These calculated values have been blurred a little, so none is exact.

The approximate r²SCAN data give the E_b for (Zr_Hf-Zr_Hf)⁻¹ formed from Zr_Hf⁻¹ + Zr_Hf⁰ (positive means attraction) for Zr on Hf's site next to Zr on Hf's site in monoclinic HfO2 (P21/c) as 0.10 eV.
Modelling the vacancy-zirconium pair (V_O–Zr_In) in c-In₂O₃ with approximate r²SCAN, one finds that the E(d = 4.28 Å) − E(nearest pair) for q = +3 (lowest found) is -0.42 eV.
This section concerns zinc sitting on aluminum or gallium sites where the Al₀.₅Ga₀.₅As layer meets the underlying GaAs(001) (1.56×10¹⁴ per cm²), whose E_seg (relative to bulk GaAs) in approximate HSE is 0.01 eV.
Within approximate HSE, the ε(+1/+2) − E_v for Al on Hf's site next to W on Hf's site in HfZrO4 (Pc, an ordered alloy) comes to 0.73 eV.
Entry for the AlAs/GaP heterojunction, pseudomorphic on GaP₀.₈₇₅Sb₀.₁₂₅(001): approximate HSE06 with spin–orbit coupling E_c(second layer) - E_c(first layer) = 0.29 eV.
With the approximate r2SCAN (VASP, on a learned potential's structure, coarse mesh) functional, the E_seg per defect for the (110) twist grain boundary (Σ = 3) of Cu with C inserted interstitially in cavity 1 works out to -1.0 eV.
The approximate r²SCAN prediction for the E_b for (Sn_Ge-Fᵢ)⁻¹ formed from Sn_Ge⁰ + Fᵢ⁻¹ (positive means attraction) of the fluorine-tin pair (Fᵢ–Sn_Ge) in zincblende Si₀.₅Ge₀.₅ (No. 216, an ordered alloy) (remark: Sn_Ge(0) can rearrange into a lower defect; F_i can rearrange into a lower defect) is about 0.32 eV.
Evaluating the E_c(Al₀.₂₅Ga₀.₇₅N) - E_c(GaN) for the interface between Al₀.₂₅Ga₀.₇₅N and the GaN(0001) substrate with approximate r²SCAN gives about 0.11 eV.
For the E(d = 4.34 Å) − E(nearest pair) for q = 0 (lowest found) of N on O's site next to Si on Ga's site in β-Ga2O3 (C2/m), approximate r²SCAN yields -0.26 eV.
Result for NiTi on amorphous SiO2 (remark: a learned potential made the glass), approximate r²SCAN level, rigid work of separation: about 1.6 J/m2.
Result for migration of the F_O–V_O pair in bixbyite In₂O₃ (q = +1) (remark: r2SCAN's barrier changed by -0.48 eV from the smaller supercell to the larger, so it may not be converged in the cell's size; The final single points moved r2SCAN's barrier by +0.17 eV, so it depends on the k-points, or on which electronic state a run finds; At the lowest form or the saddle a carrier is only weakly bound, and spreads over much of the supercell), approximate r²SCAN level, migration barrier for 3D percolation: about 1.01 eV.
The approximate r²SCAN value of the shift in band alignment of AlN with respect to GaN for indium sitting on aluminum or gallium sites where the AlN layer meets the underlying GaN(0001) (0.71×10¹⁴ per cm²) is 0.0 eV.
When HfSSe on PdSe2 (remark: this method failed a lab check: barrier for holes) is treated with approximate r2SCAN+rVV10 with HSE06 band edges, the E_v(bottom layer) - E_v(top layer) is about 0.26 eV.
System: the nitrogen-germanium pair (Nᵢ–Ge_Ga) in GaN; functional: approximate HSE; E_b for neutral defects (positive means attraction): about 1.46 eV.
We report the approximate PBE0 ε(-1/0) − E_v for Be on Ga's site next to Be on Ga's site in β-Ga2O3 (C2/m) as 1.87 eV.
For the vacancy-carbon pair (V_N–C_N) in Si₂N₂O (No. 36) (remark: C_N–v_N can rearrange into a lower defect; at or just beyond a band edge in HSE06), the ε(-3/-2) − E_v expected from approximate HSE is 6.7 eV.
Q: What is the approximate r²SCAN E_seg (relative to bulk GaAs) for germanium sitting on aluminum or gallium sites where the Al₀.₅Ga₀.₅As layer meets the underlying GaAs(001) (0.78×10¹⁴ per cm²)? A: -0.06 eV.
The approximate HSE data give the solute segregation energy ΔE_seg referenced to a bulk-like site in Si for Mg in place of Ge or Si at the interface of Si0.5Ge0.5 on Si(110) (1.19×10¹⁴ per cm²) (remark: another sort of site lies lower; the alloy is an ordered stand-in) as about -0.44 eV.
